Machine-learning estimates, not calculations

* hexagonal gallium nitride, titanium–tin defect pair (Ti_Ga–Sn_Ga): ML-HSE binding energy for Sn_Ga^{•} + Ti_Ga^{×} ⇌ (Sn_Ga–Ti_Ga)^{•} (positive means attraction) 0.05 eV
* 4H-silicon carbide, tungsten–carbon defect pair (W_C–C_Si): estimated HSE binding energy for C_Si^{×} + W_C^{×} ⇌ (C_Si–W_C)^{×} (positive means attraction) 2.22 eV
* monoclinic HfO2 [P21/c], In on Hf's site next to Mn on Hf's site: ML-estimated HSE binding energy for In_Hf^{×} + Mn_Hf^{••} ⇌ (In_Hf–Mn_Hf)^{••} (positive means attraction) 0.33 eV